Compound; Symmetry; Method; Young's modulus [GPa]
CrNb8Sn; P4/mmm, no. 123; ML-r²SCAN; 149
LaAgOTe; P4bm, no. 100; ML-r²SCAN; 78